Cu₂Ga₂Te₃O in C2, neutral vacancy on the O sublattice, at the O-rich extreme
functional: ML-r2SCAN
ΔEf: 3.29 eV

Ti2TmP in P63/mmc
functional: ML-PBEsol + spin-orbit coupling
ρ(300 K): 57 μΩ cm

RbGdZnSe3 in Cmcm
functional: ML-r2SCAN+rVV10
estimated Eg: 2.52 eV

Fe(100) [Im3̄m]/SrSe(100) [Fm3̄m] interface
functional: ML-r2SCAN+rVV10 with HSE06 band edges
remark: this method failed a lab check
electron barrier height: 0.46 eV

Ca₁₂Zn₆In in P6₃/mcm
functional: ML-r2SCAN
bulk modulus K: 27.7 GPa

Cd₄BeSe₅ in I4̄, substitutional Br impurity at the Se site
functional: ML-r2SCAN+rVV10 with HSE06 band edges
remark: further charges may be stable
(+1/0) defect level above the top of the valence band: 1.94 eV

R-3m Sb2Te3(0001) on P63/mmc SrCuAs(0001)
functional: ML-r2SCAN+rVV10
remark: this method failed a lab check
work of separation per unit area: 0.84 J m-2

Sn₂AlPO₄ in Pmn2₁, Sn on the Al site
functional: ML-DD-RSH-CAM
remark: further charges may be stable
(0/-1) defect level above the top of the valence band: 2.00 eV